Within ML-HSE06, NaCrF4 in P21/c is found to have a predicted energy band gap of 5.22 eV.
Within ML-r2SCAN with HSE06 band edges, Sn on Ac's site in LiAc2TaO6 in P21/c (remark: further charges may be stable) is found to have a (0/1-) acceptor level above the valence band of 2.83 eV.